Within ML-HSE06+SOC, InSb/In0.375Ga0.625As0.4375P0.5625 on GaAs(001) (remark: this method failed a lab check) is found to have a valence band discontinuity ΔE_v (positive if higher in InSb) of 1.59 eV. ZnS0.1875Se0.4375Te0.375/AlP grown on GaAs(001) was studied in ML-HSE06+SOC (remark: this method failed a lab check), where its conduction band discontinuity ΔE_c (positive if higher in AlP) equals -0.48 eV. Within ML-r2SCAN, TiV4Al6 in Cmmm is found to have a r2SCAN plasma frequency of 2.85 eV. BaAg4Te3 in P4/mmm was studied in ML-HSE06, where its predicted bandgap energy equals 0.66 eV. MgSeTe (Te content 87.5%)/Hg0.125Mg0.875Se0.375Te0.625 grown on MgSe0.375Te0.625(001) was studied in ML-HSE06+SOC (remark: this method failed a lab check), where its valence band discontinuity ΔE_v (positive if higher in MgSe0.125Te0.875) equals -0.02 eV. Within ML-r2SCAN, CoPt12Cu3 in P4/mmm is found to have a formation energy of -0.12 eV per atom. a largely disordered HfRu gate on Al2O3, with 4.5 O/nm² at the interface was studied in ML-r2SCAN (remark: a learned potential made the glass; this method failed a lab check), where its EWF equals 4.01 eV. A (10-10)-oriented surface of Sm6Y6ZnGa2Sn2 in P-62m was studied in ML-r2SCAN+rVV10, where its workfunction equals 3.14 eV.